# Neural-network predictions (not first-principles results)

When CrSbS4 [#12] (at a temperature of 300 K) is calculated with ML-r²SCAN+rVV10, the isotopically pure lattice thermal conductivity is 19.6 W/mK.

We ran ML-r²SCAN+rVV10 on KHo2CuSe4 [#63] (temperature: 300) and found that its average lattice thermal conductivity κL at 300 K without isotope scattering (Boltzmann transport equation, r2SCAN) is 2.31 W/mK.

When Hg2TiSe4 [Cm] (at 300 K) is calculated with ML-r2SCAN, the isotopically pure lattice thermal conductivity is 0.57 W/mK.

We ran ML-r²SCAN+U on Cs13Fe17O32 [I-4] (at 300 K) and found that its isotopically pure lattice thermal conductivity is 0.97 W/mK.

When NaAgFe2S4 [#4] (at a temperature of 300 K) is calculated with ML-r2SCAN, the isotopically pure lattice thermal conductivity is 0.69 W/mK.

When ZnAc2O4 [#62] (at a temperature of 300 K) is calculated with ML-r2SCAN, the isotopically pure lattice thermal conductivity is 3.18 W/mK.

We ran ML-r2SCAN on Sm6Ta2TiGaO17 [P-31m] (at 300 K) and found that its isotopically pure lattice thermal conductivity is 2.60 W/mK.

We ran ML-r²SCAN+rVV10 on K3Bi5Cu2S10 [#35] (temperature: 300) and found that its average lattice thermal conductivity κL at 300 K without isotope scattering (Boltzmann transport equation, r2SCAN) is 0.71 W/mK.

We ran ML-r²SCAN+U on ordered Sr0.5Ca0.5AlNbO5 [#7] (at a temperature of 300 K) and found that its isotopically pure lattice thermal conductivity is 3.17 W/mK.

We ran ML-r2SCAN on NiZrSi2O7 [P21/c] (at 300 K) and found that its isotopically pure lattice thermal conductivity is 5.9 W/mK.

When ordered Mg0.25Cd0.75Te [#121] is calculated with ML-r2SCAN, the average lattice thermal conductivity κL at 300 K without isotope scattering (Boltzmann transport equation, r2SCAN) is 4.4 W/mK.

We ran ML-r2SCAN on CaLaAlSiO6 [#7] and found that its average lattice thermal conductivity κL at 300 K without isotope scattering (Boltzmann transport equation, r2SCAN) is 6.0 W/mK.